Estimates, from a fitted model

ML-estimated coefficient of linear thermal expansion of Rb2Si2Se5 at 300 K: 27 10⁻⁶/K